formula  symmetry  system  method  diffusion barrier [eV]
MnCrS₄  P2/m, #10  S hopping between interstitial positions, path: the easiest  ML-r²SCAN on a learned potential's paths  0.54